Estimated by a model fitted to DFT

| formula | theory | remark | W_sep [J m-2] |
|---|---|---|---|
| orthorhombic lanthanum indate (110)/orthorhombic tantalum(V) nitride (110) interface | ML-estimated r2SCAN+rVV10 | - | 2.02 |
| P63/mmc Zr2InN(0001) on I4/mcm RbN3(001) | ML-estimated r2SCAN+rVV10 | this method failed a lab check: work of separation | 2.38 |
| AlB2-type ytterbium disilicide (101̄1)/cubic Laves phase PrPt₂(110) interface | ML-estimated r2SCAN+rVV10 | - | 2.89 |
| Pt₃Sn(111) bonded to rhombohedral MoB2-structured molybdenum diboride (101̄4) | ML-estimated r2SCAN+rVV10 | this method has passed no lab check, and failed one on pairs that react | 3.45 |
| P63/mmc Nb2GaC(0001) on P63/mmc Nb2AlC(0001) | ML-estimated r2SCAN+rVV10 | - | 5.9 |
| cubic TiW(110) [bcc (110)]/orthorhombic silver metagermanate (011) interface | ML-estimated r2SCAN+rVV10 | this method failed a lab check: work of separation | 4.36 |
| tetragonal tin(110)/orthorhombic Te₂SO₇(110) interface | ML-estimated r2SCAN+rVV10 | this method failed a lab check: work of separation | 0.61 |
| hexagonal Nb₃S₄(112̄0)/fluorite-type nickel disilicide (111) interface | ML-estimated r2SCAN+rVV10 | - | 0.98 |
| tantalum nitride (101̄1) (P6̄m2)/trigonal tantalum hemicarbide (101̄0) interface | ML-estimated r2SCAN+rVV10 | - | 4.78 |
| orthorhombic yttrium monosilicide (001)/cubic germanium(110) interface | ML-estimated r2SCAN+rVV10 | this method failed a lab check: work of separation | 1.73 |
| trigonal discandium carbide (0001)/hexagonal Ru₂B₃(101̄2) interface | ML-estimated r2SCAN+rVV10 | - | 3.87 |
| Fd-3m ZrMo2(111) on Im-3m W(111) | ML-estimated r2SCAN+rVV10 | - | 5.47 |